Sr2Y2AlCrSe6O6 in P3m1 by ML-r²SCAN+U shifted to the HSE06 gap => index of refraction n for 589 nm light 2.58
Y(CO3)(OH) in P21 by ML-r²SCAN shifted to the HSE06 gap => index of refraction n for 589 nm light 1.74
UNaTlSe3 in Cmcm by ML-r²SCAN+rVV10 shifted to the HSE06 gap => index of refraction n for 589 nm light 2.72
C7H3AgN2O2Se in P21/c by ML-r²SCAN+rVV10 shifted to the HSE06 gap => index of refraction n for 589 nm light 2.09
Bi2InYNa4Te8 in R-3c by ML-r²SCAN+rVV10 shifted to the HSE06 gap => index of refraction n for 589 nm light 4.34
CsBa4Nb6I12N2Cl in Fmm2 by ML-r²SCAN+rVV10 shifted to the HSE06 gap => index of refraction n for 589 nm light 2.82
C7H14ClN10NdF6 in P-1 by ML-r²SCAN+rVV10 shifted to the HSE06 gap => index of refraction n for 589 nm light 1.67
Al2MnSr2Ge3O13 in P21/m by ML-r²SCAN+U shifted to the HSE06 gap => index of refraction n for 589 nm light 1.87
RbKPuF6 in P-31c by ML-r²SCAN+U shifted to the HSE06 gap => index of refraction n for 589 nm light 1.41
NiMn3Sn2V6O24 in P1 by ML-r²SCAN+U shifted to the HSE06 gap => index of refraction n for 589 nm light 2.36
HfAs4S12 in I41/a by ML-r²SCAN shifted to the HSE06 gap => index of refraction n for 589 nm light 2.74
BiICl2 in C2/m by ML-r²SCAN shifted to the HSE06 gap + spin-orbit coupling => index of refraction n for 589 nm light 2.66
Sc2HfGeO6 in P63/mcm by ML-r²SCAN+U shifted to the HSE06 gap => index of refraction n for 589 nm light 2.15
Bi2SnSb2SeI2 in Pbcm by ML-r²SCAN+rVV10 shifted to the HSE06 gap => index of refraction n for 589 nm light 4.45
RbLuTe2 in P63/mmc by ML-r²SCAN+rVV10 shifted to the HSE06 gap => index of refraction n for 589 nm light 2.70
KGeH3 (potassium germyl) in P21/m by ML-r²SCAN shifted to the HSE06 gap => index of refraction n for 589 nm light 1.99
CrBi2O6 in C2/c by ML-r²SCAN+U => index of refraction n for 589 nm light 2.73
SrMg3(P2O7)2 in P21/c by ML-r²SCAN+U shifted to the HSE06 gap => index of refraction n for 589 nm light 1.62
Th7Y14Sr12Te43Se4 in C2/m by ML-r²SCAN+rVV10 shifted to the HSE06 gap => index of refraction n for 589 nm light 3.09
IrTeO4 in I41md by ML-r²SCAN shifted to the HSE06 gap => index of refraction n for 589 nm light 2.69
LaH14CS14O8 in P-1 by ML-r²SCAN+rVV10 shifted to the HSE06 gap => index of refraction n for 589 nm light 1.96
Al(HCO2)3 in P4/n by ML-r²SCAN shifted to the HSE06 gap => index of refraction n for 589 nm light 1.57
SnIn2Cs2O6 in C2/m by ML-r²SCAN shifted to the HSE06 gap => index of refraction n for 589 nm light 1.88
NiSb2F12 in P-1 by ML-r²SCAN+U+rVV10 shifted to the HSE06 gap => index of refraction n for 589 nm light 1.53